These calculated values have been blurred a little, so none is exact

2H-WSe2, phosphorus atom occupying a selenium site
functional: approximate HSE06
ε(0/-1) referenced to the valence band edge: 0.16 eV

β-Si3N4, empty N lattice site immediately neighbouring C occupying one Si site
functional: approximate HSE06
remark: C_Si–v_N can rearrange into a lower defect
ε(+3/+1) − E_V: 0.86 eV

α-Al2O3, C on Al's site next to Y on Al's site
functional: approximate HSE06
remark: the host may rearrange around C_Al–Y_Al(+3)
ε(+3/+2) above the valence band maximum: 0.22 eV

alpha-CaF2, H_i defect in the first coordination shell of Na on the Ca sublattice
functional: approximate HSE06
transition level above valence band (+1/0): 1.1 eV